# Learned estimates of DFT results for materials that may not exist

MgB₂O₄ (Pbcn, orthorhombic), neutral vacant oxygen site, in the oxygen-rich limit | ML-DFT-r2SCAN | E_form: 6.2 eV
orthorhombic perovskite PuSrO₃, neutral vacant oxygen site, in the oxygen-rich limit | ML-DFT-r2SCAN | E_form: 5.4 eV
Ag₃Ga₄Tl₃Al₂S₁₂ (P1̄, triclinic), neutral vacant sulfur site, in the sulfur-rich limit | ML-DFT-r2SCAN | E_form: 2.2 eV
RhRuSb₆ (C2/m, monoclinic), neutral vacant rhodium site, in the rhodium-rich limit | ML-DFT-r2SCAN | E_form: 2.8 eV
Cu2HgSnS4 (I-42m), neutral Sn vacancy, Sn-rich | ML-DFT-r2SCAN | E_form: 3.1 eV
Co₃ScSiC (P6/mmm, hexagonal), neutral vacant silicon site, in the silicon-rich limit | ML-DFT-r2SCAN | E_form: 2.8 eV
MoTaRhO₇ (P2₁/c, monoclinic), neutral vacant oxygen site, in the oxygen-rich limit | ML-DFT-r2SCAN | E_form: 3.2 eV
PdAs (Pnma), neutral As vacancy, As-rich | ML-DFT-r2SCAN | E_form: 0.9 eV